Machine-learning estimates, not calculations

* silicon, Pd at a Si site paired with an extra, interstitial Si atom: estimated HSE06 binding energy (attraction positive) for Pd_Si(0) + Si_i(+1) → Pd_Si–Si_i(+1) 2.34 eV
* HfZrO4 in Pc, nearest-neighbor pair of a Be interstitial and substitutional P on the O sublattice, an ordered alloy: ML-predicted HSE06 binding energy (positive if they attract) (P_O(-1) + Be_i(-2) → P_O–Be_i(-3)) 0.37 eV
* crystalline InGaZnO4, with Ga and Zn ordered in rows, Ti substituting for Ga and an extra Fe atom between lattice sites side by side: ML-HSE06 binding energy associated with Ti_Ga(+1) + Fe_i(+1) → Ti_Ga–Fe_i(+2) -0.34 eV
* monoclinic HfO2, 1NN complex of substitutional Ca on the Hf site with the C_i defect: ML-HSE06 (remark: shallow levels aren't counted) (+2/-1) level measured from the valence band maximum 3.37 eV